Output of a DFT surrogate for real and hypothetical materials

Calculations on amorphous Mo73Nb27 oxide with ML-r²SCAN+rVV10 (remark: a learned potential made the glass) yield a formation energy E_f of -2.4 eV/atom. With ML-r²SCAN+rVV10, we obtain for glassy InZnHfGeOx (In:Zn:Hf:Ge = 39:26:23:12) (remark: a learned potential made the glass) a formation energy E_f of -2.2 eV/atom. With ML-r²SCAN, we obtain for melt-quenched amorphous NiHfNb (atomic ratio Ni:Hf:Nb = 50:30:20) (remark: a learned potential made the glass) a formation energy E_f of -0.2 eV/atom. Calculations on amorphous Al41Y33Si26 oxide with ML-r²SCAN+rVV10 (remark: a learned potential made the glass) yield a formation energy E_f of -3.4 eV/atom. With ML-r²SCAN+rVV10, we obtain for glassy Ga–Si–Sb (24 at.% Ga, 64 at.% Si and 12 at.% Sb) (remark: a learned potential made the glass) a formation energy E_f of 0.2 eV/atom. Calculations on glassy GaHfOx (Ga:Hf = 60:40) with ML-r²SCAN+rVV10 (remark: a learned potential made the glass) yield a formation energy E_f of -2.7 eV/atom. Calculations on melt-quenched amorphous Ni–Ta–B (45 at.% Ni, 24 at.% Ta and 31 at.% B) with ML-r²SCAN (remark: a learned potential made the glass) yield a formation energy E_f of -0.3 eV/atom. Calculations on glassy AlHfLaMgOx (Al:Hf:La:Mg = 40:28:19:13) with ML-r²SCAN+rVV10 (remark: a learned potential made the glass) yield a formation energy E_f of -3.5 eV/atom. Calculations on melt-quenched amorphous Fe–Zr–Ni–Cr (52 at.% Fe, 22 at.% Zr, 19 at.% Ni and 7 at.% Cr) with ML-r²SCAN (remark: a learned potential made the glass) yield a formation energy E_f of 0.0 eV/atom. With ML-r²SCAN+rVV10, we obtain for glassy Ta–C–N (49 at.% Ta, 30 at.% C and 21 at.% N, ρ = 3.153 g/cm³) (remark: a learned potential made the glass) a formation energy E_f of -0.1 eV/atom. With ML-r²SCAN, we obtain for melt-quenched amorphous TaNi (atomic ratio Ta:Ni = 60:40) (remark: a learned potential made the glass) a formation energy E_f of 0.0 eV/atom. Calculations on glassy ZnWInOx (Zn:W:In = 88:9:3) with ML-r²SCAN+rVV10 (remark: a learned potential made the glass) yield a formation energy E_f of -1.7 eV/atom. Calculations on amorphous In53Ge18S29 with ML-r²SCAN+rVV10 (remark: a learned potential made the glass) yield a formation energy E_f of -0.3 eV/atom. With ML-r²SCAN+rVV10, we obtain for glassy NbGaInSiOx (Nb:Ga:In:Si = 44:33:13:10) (remark: a learned potential made the glass) a formation energy E_f of -2.5 eV/atom. Calculations on glassy ZrAlHfOx (Zr:Al:Hf = 72:22:6) with ML-r²SCAN+rVV10 (remark: a learned potential made the glass) yield a formation energy E_f of -3.6 eV/atom. With ML-r²SCAN+rVV10, we obtain for glassy InSiMgOx (In:Si:Mg = 81:15:4) (remark: a learned potential made the glass) a formation energy E_f of -2.0 eV/atom. With ML-r²SCAN+rVV10, we obtain for amorphous Hf64Al36 oxide (remark: a learned potential made the glass) a formation energy E_f of -3.6 eV/atom. With ML-r²SCAN+rVV10, we obtain for glassy NbZrOx (Nb:Zr = 90:10) (remark: a learned potential made the glass) a formation energy E_f of -2.9 eV/atom. With ML-r²SCAN+rVV10, we obtain for glassy LuMgSiZrOx (Lu:Mg:Si:Zr = 49:33:14:4) (remark: a learned potential made the glass) a formation energy E_f of -3.4 eV/atom. Calculations on glassy Ga–Ge–Se (35 at.% Ga, 14 at.% Ge and 51 at.% Se) with ML-r²SCAN+rVV10 (remark: a learned potential made the glass) yield a formation energy E_f of -0.5 eV/atom. Calculations on amorphous Mo46Zn41Al13 oxide with ML-r²SCAN+rVV10 (remark: a learned potential made the glass) yield a formation energy E_f of -2.2 eV/atom. Calculations on amorphous La69Al31 oxynitride with 15% N with ML-r²SCAN+rVV10 (remark: a learned potential made the glass) yield a formation energy E_f of -3.2 eV/atom. With ML-r²SCAN, we obtain for glassy Ta–B–P (31 at.% Ta, 24 at.% B and 45 at.% P) (remark: a learned potential made the glass) a formation energy E_f of -0.3 eV/atom. Calculations on amorphous Ni58La42 oxide with ML-r²SCAN+rVV10 (remark: a learned potential made the glass) yield a formation energy E_f of -2.6 eV/atom.